Surrogate-model predictions

zinc-blende GaSb [F-43m], nearest-neighbour pair of one Y atom in place of a host Ga atom and a single Be atom replacing Ga; ML-predicted HSE06; binding energy (positive if they attract) (Be_Ga(-1) + Y_Ga(0) → Be_Ga–Y_Ga(-1)): 0.12 eV
alpha-Al2O3, extra Fe atom between lattice sites adjacent to Si at a site normally held by Al; ML-estimated HSE06; binding energy for all-neutral constituents: 1.29 eV